Machine-learning estimates, not calculations

We ran ML-predicted r2SCAN+rVV10 on hexagonal molybdenum diselenide (0001) with an orthorhombic lanthanum rhodate (110) overlayer and found that its work of separation is 0.75 J/m². We ran ML-predicted r2SCAN+rVV10 on tetragonal titanium hydride (101) with an orthorhombic FeAl6 (001) overlayer and found that its work of separation is 1.83 J/m². We ran ML-predicted r2SCAN+rVV10 on orthorhombic thallium(III) fluoride (010) with a monoclinic Hf2Te (001) overlayer (remark: this method failed a lab check: work of separation) and found that its work of separation is 4.46 J/m². When hexagonal Ti2GaC (0001) with a Cu3Au-type NbIr3 (100) overlayer is calculated with ML-predicted r2SCAN+rVV10, the work of separation is 6.49 J/m². We ran ML-predicted r2SCAN+rVV10 on Cmcm TiSi2(010) on Pm-3m NbIr3(100) and found that its work of separation is 5.27 J/m². We ran ML-predicted r2SCAN+rVV10 on cubic indium arsenide (111)A with a rhombohedral zinc metatitanate (0001) overlayer and found that its work of separation is 0.91 J/m². When body-centered cubic vanadium (110) with a tetragonal molybdenum dioxide (101) overlayer is calculated with ML-predicted r2SCAN+rVV10, the work of separation is 4.6 J/m². When tetragonal magnesium fluoride (110) with a tetragonal copper indium diselenide (101) overlayer is calculated with ML-predicted r2SCAN+rVV10, the work of separation is 0.53 J/m². We ran ML-predicted r2SCAN+rVV10 on Cu3Au-type VIr3 (100) with a hexagonal Ta2GaC (0001) overlayer and found that its work of separation is 6.77 J/m². We ran ML-predicted r2SCAN+rVV10 on R32 Ni3S2(10-11) on I4/mmm Sr3Ti2O7(001) (remark: this method failed a lab check: work of separation) and found that its work of separation is 1.12 J/m². When hexagonal indium nitride (10-10) with a L12 trinickel silicide (100) overlayer is calculated with ML-predicted r2SCAN+rVV10 (remark: this method failed a lab check: work of separation), the work of separation is 2.9 J/m². We ran ML-predicted r2SCAN+rVV10 on R-3c ScBO3(10-14) on P41212 TeO2(100) and found that its work of separation is 0.73 J/m². When cubic LaNi2 (110) with a Chevrel-phase Mo3Te4 (10-11) overlayer is calculated with ML-predicted r2SCAN+rVV10, the work of separation is 1.94 J/m². When P63/mmc Mo2GaC(0001) on Pnnm OsAs2(010) is calculated with ML-predicted r2SCAN+rVV10 (remark: this method failed a lab check: work of separation), the work of separation is 4.41 J/m². When α-Co2Si (101) with a tetragonal TaRu (101) overlayer is calculated with ML-predicted r2SCAN+rVV10, the work of separation is 5 J/m². We ran ML-predicted r2SCAN+rVV10 on hexagonal aluminum diboride (10-11) with a tetragonal NbRu (101) overlayer and found that its work of separation is 3.99 J/m².